Output of a DFT surrogate for known or invented materials (not simulated directly).

ML-r2SCAN+U+rVV10 gives Mo₄Ac₂O₁₅ [P1̄, triclinic] a Young's modulus of 65 GPa. ML-DFT (r2SCAN) predicts that GaNiSm₃S₇ [P6₃, hexagonal] has a Young's modulus of 89 GPa. ML-DFT (r2SCAN) gives CaLaO₃F [Cm, monoclinic] a Young's modulus of 110 GPa. ML-r2SCAN+rVV10 gives Sc₄AsS₃ [P6₃/mmc, hexagonal] a Young's modulus of 160 GPa. ML-DFT (r2SCAN) gives Zn₂FeMg₈ [C2/m, monoclinic] a Young's modulus of 62 GPa. ML-r2SCAN+U predicts that Sn₃Mn₂Sr₄GeO₁₆ [C2/m, monoclinic] has a Young's modulus of 244 GPa. ML-DFT (r2SCAN) gives ZnNi₂Sc₃ [P4/mmm, tetragonal] a Young's modulus of 125 GPa. ML-r2SCAN+rVV10 predicts that AuPd₂Sb [Fm3̄m, cubic] has a Young's modulus of 60 GPa. ML-DFT (r2SCAN) gives Na₃B₂P₂AuO₅ [Fddd, orthorhombic] a Young's modulus of 52 GPa. ML-r2SCAN+rVV10 gives La₃Ba₇O₂ [I4/mmm, tetragonal] a Young's modulus of 27 GPa. ML-r2SCAN+rVV10 gives Sn2SbTe [R-3m] a Young's modulus of 60 GPa. ML-DFT (r2SCAN) gives Th6Zn23 [Fm-3m] a Young's modulus of 125 GPa.